Estimated by a model fitted to DFT

1. ZrB2(10-11) [P6/mmm]/LaSn3(110) [Pm-3m] junction: ML-r2SCAN+rVV10 work of separation 1.85 J/m²
2. BiO2(100) [C2/c]/LaN(100) [Fm-3m] junction: ML-r2SCAN+rVV10 work of separation 1.32 J/m²
3. TiSi2(001) [Cmcm]/YbIn(110) [Pm-3m] junction: ML-r2SCAN+rVV10 work of separation 1.98 J/m²
4. PbSe(111) [Fm-3m]/AcCl3(10-10) [P6_3/m] junction: ML-r2SCAN+rVV10 work of separation 0.3 J/m²
5. LaMg3(111) [Fm-3m]/ZrRu(110) [Pm-3m] junction: ML-r2SCAN+rVV10 work of separation 2.58 J/m²
6. Cd(10-10) [P6_3/mmc]/CoGa(110) [Pm-3m] junction: ML-r2SCAN+rVV10 work of separation 1.94 J/m²
7. LaZn(100) [Pm-3m]/ZrGe(110) [Pnma] junction: ML-r2SCAN+rVV10 work of separation 2.37 J/m²
8. Fm-3m Pt(111) on P4/mbm V3B2(100): ML-r2SCAN+rVV10 work of separation 5.78 J/m²
9. Ba2BiSbO6(10-14) [R-3]/BeS(110) [F-43m] junction: ML-r2SCAN+rVV10 work of separation 1.71 J/m²
10. Co(100) [Fm-3m]/Ba2TiO4(001) [P2_1/c] junction: ML-r2SCAN+rVV10 (remark: this method failed a lab check: work of separation) work of separation 0.73 J/m²
11. BaMg2Sb2(0001) [P-3m1]/InSe(0001) [P6_3/mmc] junction: ML-r2SCAN+rVV10 work of separation 0.33 J/m²
12. Ni(001)/NbSi2(11−21): ML-r2SCAN+rVV10 (remark: this method has passed no lab check, and failed one on pairs that react) work of separation 4.64 J/m²
13. Cs2PtC2(10-10) [P-3m1]/GdTaO4(001) [P2/c] junction: ML-r2SCAN+rVV10 work of separation 0.49 J/m²
14. I4/mmm TaNi2(112) on P213 RuSi(110): ML-r2SCAN+rVV10 (remark: this method failed a lab check: work of separation) work of separation 4.81 J/m²
15. InGaAs2(001) [P-4m2] [zincblende (100)]/Nb2Se9(001) [P-1] junction: ML-r2SCAN+rVV10 work of separation 0.65 J/m²
16. Fm-3m ZrC(100) on P42/mnm SnO2(100): ML-r2SCAN+rVV10 (remark: this method failed a lab check: work of separation) work of separation 1.52 J/m²
17. Ca(001)/B-terminated MgB2(0001): ML-r2SCAN+rVV10 (remark: this method has passed no lab check, and failed one on pairs that react) work of separation 3.44 J/m²
18. Y(0001) on MgF2(100) (rutile structure): ML-r2SCAN+rVV10 (remark: this method failed a lab check: a work of adhesion's change between two substrates) work of separation 0.79 J/m²
19. BeF2(10-10) [P3_121]/SiO2(100) [P4_12_12] junction: ML-r2SCAN+rVV10 work of separation 2.22 J/m²
20. Fm-3m Li3Sb(100) on P42/mnm GeO2(100): ML-r2SCAN+rVV10 work of separation 1.2 J/m²
21. Na3AgO2(001) [Ibam]/BaI2(100) [Pnma] junction: ML-r2SCAN+rVV10 work of separation 0.33 J/m²
22. Ti2O(0001) [P-3m1]/ThTe(110) [Pm-3m] junction: ML-r2SCAN+rVV10 work of separation 2.57 J/m²
23. I41/a BaMoO4(001) on P63/mmc CuScO2(11-20): ML-r2SCAN+rVV10 work of separation 0.98 J/m²
24. Nb3Si2(111) [P4/mbm]/Pd2Ge(11-21) [P-62m] junction: ML-r2SCAN+rVV10 work of separation 3.59 J/m²